Q: What does ML-DFT (r2SCAN) give for LaHf2In2Te6 [Pnma]?
A: The mean linear CTE at 300 K is 17 10⁻⁶/K.